Estimated by a model fitted to DFT

With ML-predicted r²SCAN, we obtain for Ni migration by the vacancy mechanism in GaN [P63mc] (wurtzite, on Ga's site, paired with a vacancy of Ga, charge -4) a migration barrier of 1.93 eV.